formula & space group & system & method & remark & result \\
\hline
(101) FeRb2IF6 surface & I4/mmm & from the bulk band edges & ML-DFT (r2SCAN) & - & E_vac − E_VBM 5.62 eV \\
(0001) Fe2NbC2 surface & R-3m & - & ML-RPBE & - & ΔE_H (RPBE) -0.23 eV \\
Ca0.5Pb0.5HfO3/strontium stannate interface on SrTiO3(001) & - & - & an ML model of a dielectric-dependent hybrid + SOC & this method failed a lab check & conduction-band edge of the second layer above that of the first layer -1.51 eV \\
Cu2TiTe3 & C2/m & (20-1) surface & ML-RPBE & - & ΔE_C (RPBE) 4.01 eV \\
niobium diselenide–monolayer h-BN interface & - & - & ML-r2SCAN+rVV10 & - & unrelaxed W_sep 0.27 J m-2 \\
distrontium stannate (Sr2SnO4) & I4/mmm & (100) surface plane & ML-DFT (r2SCAN) & - & E_vac − E_VBM 4.61 eV \\
lanthanum lutetium oxide/strontium hafnate interface on BaZr0.5Sn0.5O3(001) & - & - & an ML model of a dielectric-dependent hybrid + SOC & this method failed a lab check & conduction-band edge of the second layer above that of the first layer -1.08 eV \\
rhenium(0001) deposited on lanthanum nitride (100) & - & - & ML-r2SCAN+rVV10 & this method failed a lab check & work of separation W_sep 2.16 J m-2 \\
SnKRbSi3Sb6 & C2/c & - & ML-DFT (r2SCAN) & - & modulus of rigidity (G) 11.2 GPa \\
hafnium(10-10)–monolayer WSSe (Se side down) interface & - & - & ML-r2SCAN+rVV10 & - & unrelaxed W_sep 1.50 J m-2 \\
RhBa8P3I4 & R-3m & - & ML-r2SCAN+rVV10 & - & electron effective mass m* 1.06 m_e \\
MgSn4TeO6 & P63/mmc & - & ML-r2SCAN+rVV10 & - & estimated band gap 0.97 eV \\